Estimated by a model fitted to DFT

At the ML-estimated HSE06 hybrid DFT level, the Cl-B pair (Cl_i–B_C) in 4H-silicon carbide (remark: shallow levels aren't counted) shows a transition level above valence band (0/-2) of 3.12 eV.
According to ML-HSE06 hybrid DFT, the N-Cd pair (N_O–Cd_Al) in theta-aluminium oxide (remark: shallow levels aren't counted) has a transition level above valence band (0/-1) of 2.17 eV.